Predictions of a model fitted to DFT for known or invented materials.

According to ML-r²SCAN, Au2La3 [P4/mbm] has a bulk modulus of 56 GPa. According to ML-r²SCAN, a dilute Ir solute in Pd [Fm-3m] has a heat of solution from its element of 0.46 eV.